Note: every value here is a machine-learned estimate of the named method's result; none was calculated or measured. Some random noise has been added.

Method: estimated HSE06; property: neutral complex binding energy; structure: Pd occupying one Ga site immediately neighbouring interstitial Pt in GaP; value: 1.4 eV.
For the defect in germanium made by adding interstitial B to a vacant site bordered by one B in substitutional positions, the estimated HSE06 attachment energy (one extra neutral interstitial joining a neutral cluster, positive if bound) is 5.60 eV.
In the case of a film of AgMg(110) on bixbyite-type In2O3(110) with O at 11.7 atoms per nm² at the interface (remark: not checked against measurements), the work of separation after relaxation from estimated r2SCAN is 0.49 J/m2.
Question: For an extra Sc atom between lattice sites at the Pt2Si/Si(111) interface (remark: an idealized interface), what is the segregation energy (minimum dopant energy over interface sites minus its energy within the semiconductor) in estimated r2SCAN? Answer: -2.49 eV.
Estimated HSE06 predicts the defect-pair binding energy (all species neutral, positive for attraction) for the nearest-neighbour pair of one La atom in place of a host In atom and substitutional Ge on the In site in InGaZnO4 (P2/m) to be 0.8 eV.
The estimated r2SCAN data give the interfacial dopant segregation energy for an interface between YRh (relaxed from COD 2310893) and Si(001) containing a single Cu interstitial (remark: an idealized interface) as -1.8 eV.
Result for the Ge monovacancy directly beside a single As atom replacing Si in SiGe, estimated HSE06 level, pair binding strength (energy by which the neutral pair lies below its separate neutral constituents): about 2.05 eV.
